Rough figures, taken from calculations and perturbed at random

Calculations on a pair made of a calcium atom occupying a hafnium lattice site and hydrogen in an interstitial position (Ca_Hf–H_i) in baddeleyite-type HfO2 with approximate DFT-HSE06 (remark: the host may rearrange around Ca_Hf–H_i(+1); the host may rearrange around Ca_Hf(0)) yield a pair binding energy (positive means attraction) for Ca_Hf^0 + H_i^+ → (Ca_Hf-H_i)^+ of 0.24 eV.

With approximate DFT-HSE06, we obtain for a pair made of a silicon atom occupying a gallium lattice site and a tin atom occupying a gallium lattice site (Si_Ga–Sn_Ga) in wurtzite GaN (space group No. 186) a pair binding energy (positive means attraction) for Fermi energy at the valence band edge of -0.62 eV.

With approximate DFT-HSE06, we obtain for P on C's site next to Sn on C's site in C (space group Fd-3m) (remark: P_C–Sn_C(-1) may not be converged) a pair binding energy (positive means attraction) for P_C^0 + Sn_C^0 + e⁻ → (P_C-Sn_C)^- of -0.88 eV.

Calculations on a pair made of a germanium atom occupying an aluminum lattice site and a germanium atom occupying an aluminum lattice site (Ge_Al–Ge_Al) in α-Al2O3 with approximate DFT-HSE06 yield a pair binding energy (positive means attraction) for neutral pair from neutral constituents of 0.97 eV.

Calculations on S on Si's site next to Te on Si's site in diamond cubic Si (space group Fd-3m) with approximate DFT-HSE06 yield a pair binding energy (positive means attraction) for neutral pair from neutral constituents of 1.64 eV.

With approximate DFT-HSE06, we obtain for a pair made of an arsenic antisite on the gallium site and a zinc atom occupying a gallium lattice site (As_Ga–Zn_Ga) in zinc blende GaAs a pair binding energy (positive means attraction) for neutral pair from neutral constituents of 0.53 eV.

With approximate DFT-HSE06, we obtain for a pair made of an aluminum atom occupying a gallium lattice site and a lithium atom occupying a gallium lattice site (Al_Ga–Li_Ga) in β-Ga2O3 (space group No. 12) a pair binding energy (positive means attraction) for neutral pair from neutral constituents of 0.19 eV.

Calculations on a pair made of a nitrogen atom occupying an oxygen lattice site and a tungsten atom occupying a hafnium lattice site (N_O–W_Hf) in monoclinic ordered Hf0.5Zr0.5O2 (space group No. 7) (atomically ordered alloy) with approximate DFT-HSE06 (remark: some electrons of N_O–W_Hf(-4) may be the host's own; some electrons of W_Hf(-3) may be the host's own; a level of N_O–W_Hf may be missing) yield a pair binding energy (positive means attraction) for N_O^- + W_Hf^3- → (N_O-W_Hf)^4- of -0.38 eV.

With approximate DFT-HSE06, we obtain for a pair made of a germanium atom occupying an aluminum lattice site and a lithium atom occupying an aluminum lattice site (Ge_Al–Li_Al) in 2H-AlN a pair binding energy (positive means attraction) for Ge_Al^+ + Li_Al^- → (Ge_Al-Li_Al)^0 of 0.94 eV.

Calculations on C on Si's site next to O on N's site in beta-Si3N4 (space group P63/m) with approximate DFT-HSE06 (remark: the host may rearrange around O_N(0)) yield a pair binding energy (positive means attraction) for C_Si^0 + O_N^0 → (C_Si-O_N)^0 of 2.36 eV.